Estimates, from a fitted model

For each compound: ML-estimated volume per atom [Å³]; ML-estimated polycrystalline bulk modulus [GPa]
AgH2Li3N2 | 10.83 32.2
CeAgSe2 | 25.0 59
Tb2S3O12 | 14.26 52
C5H2ClO2Te2 | 16.48 11.7
Ag3As0.68Sb0.32S3 | 21.4 29.1
Hf6Ti5CdN6O2 | 12.71 216
SrGdCo2O6 | 10.92 163
MnNi0.3Co0.7Ge | 13.07 119
Rb3ScFe2O6 | 16.50 72
MgTl2C2O6 | 14.19 49.0
In3NiSe6 | 25.5 37.2
BaPt2Se3 (P4_12_12) | 25.9 51
TmPd2Ga2 | 17.55 119
Cr2H4CO10 | 11.42 22.0
TmB2P10 | 17.34 66
Sr2Si2PbSO10 (Pnma) | 13.70 75
SrTi10Os2 | 18.07 112
PSb2H14C5S2F3 | 12.27 11.1
SnCl4 | 31.7 8.1
KFe5O8 | 11.91 146
NaSmP2H2CO7 | 11.90 55
TaMo4Cl4O (P-1) | 18.95 68
RbTeO3F | 17.41 30.2
Y0.81VBi0.19O4 | 13.55 129